Estimates from a network trained on simulations.

Crystal, Theory, Interface energy [J/m^2]
VSb2 on GaAs(110), ML-DFT (r2SCAN), 0.87
GdSi2/Cd2SeTe(001) interface, ML-DFT (r2SCAN), -0.80
Er3Si5 on AlAs(001), ML-DFT (r2SCAN), 0.15
TiTe/AlGaN2(10-10) interface, ML-DFT (r2SCAN), -0.62
NbAu2 on 4H-SiC(0001), ML-DFT (r2SCAN), 1.75
InP3/ZnO(000-1) interface, ML-DFT (r2SCAN), 0.59
TiCu2Al on InAlAs2(001), ML-DFT (r2SCAN), 0.85
Pd2As/O-terminated diamond(001) interface, ML-DFT (r2SCAN), -0.57
AuIn2/AlP(110) interface, ML-DFT (r2SCAN), 1.04
Ti2Cu3 on BP(001), ML-DFT (r2SCAN), 0.39
YRh5/β-Ga2O3(010) interface, ML-DFT (r2SCAN), 0.25
ZrSi on ZnO(000-1), ML-DFT (r2SCAN), -2.31